At the ML-DFT (r2SCAN) level, Ca2Pd7AlAs3 (space group I-4m2) shows a B_0 of 119 GPa.